Learned estimates of DFT results for materials that may not exist (not calculations).

Sc4SiC2Ir (space group P-3)
functional: ML-DFT (r2SCAN)
lowest plasmon: 14.5 eV